Machine-learned estimates follow: all values approximate what the named method would give, and none is a calculation or measurement. Some random noise has been added.

Method: ML-r2SCAN; property: interface segregation energy (lowest-energy interface site minus semiconductor bulk site); structure: the S_Ge substitutional defect at the interface between amorphous Ho0.7Si0.3O1.41N0.16 and Ge(001) (remark: an idealized interface; a learned potential made the glass); value: -1.92 eV.
The short answer is that the ML-r2SCAN work of separation after relaxation for ZrN(110) (rock salt structure) covered first with F at 11.3 atoms per nm² and then with Ni(111) (remark: not checked against measurements) is 0.3 J/m2.
Our ML-HSE06 estimate of the pair binding energy for Ag at a site normally held by Ge as a nearest neighbour of a single Sn atom replacing Ge in SiGe, ordered as zinc blende (the real alloy is random) (remark: all defects neutral) is about 0.4 eV.
System: Ga at a site normally held by B in the first coordination shell of C on the N sublattice in cubic BN; functional: ML-HSE06; neutral complex binding energy: 0.75 eV.
The value we adopt for the ML-r2SCAN interface segregation energy of substitutional As at the interface of SrSi on SiGe(110) (remark: an idealized interface) is -1.3 eV.
The short answer is that the ML-r2SCAN+rVV10 relaxed work of separation for a layer of Bi(0001) on a substrate of baddeleyite-type ZrO2(001) with 3.7e14 S atoms per square centimetre sandwiched between them (remark: this method failed a lab check: a work of adhesion's change between two substrates) is 0.5 J/m2.
Entry for As substituting for Si at the plane of contact between SrGe and Si(110) (remark: an idealized interface): ML-r2SCAN energy of segregation (dopant at the optimal interface site minus dopant in the semiconductor) = -1.2 eV.
With ML-HSE06, the binding energy (neutral pair relative to its separate neutral parts, positive if bound) for one C atom in place of a host Y atom adjacent to Ru at an interstitial site in bixbyite Y2O3 is about 4.2 eV.
In the ML-HSE06 description of the first-neighbour pair formed by As substituting for Sc and W occupying one Sc site in Sc2O3 (Ia-3), the defect-pair binding energy (all species neutral, positive for attraction) is 0.9 eV.
As for K(110) on FeB-type TiSi(001) with 12.7 atoms of S per square nanometre where the two meet (remark: not checked against measurements), the relaxed work of separation (impurity left on the energetically preferred surface) with ML-r2SCAN comes out at about 1.6 J/m2.
